Surrogate-model predictions

Calculations on the O–B complex (O$_\text{i}$–B$_\text{Hf}$) in monoclinic HfO$_2$ in P2$_1$/c with surrogate HSE06 yield an association energy (positive if bound) for neutral pair from neutral constituents of 1.45 eV.
With ML-estimated HSE06, we obtain for Al on Si's site next to Cl on C's site in 4H-SiC in P63mc an association energy (positive if bound) for (Al$_\text{Si}$-Cl$_\text{C}$)′′ from Al$_\text{Si}$′ + Cl$_\text{C}$′ of 0.58 eV.
With ML-HSE06, we obtain for the Fe–vacancy complex (Fe$_\text{i}$–V$_\text{Si}$) in Si-I an association energy (positive if bound) for neutral pair from neutral constituents of 2.13 eV.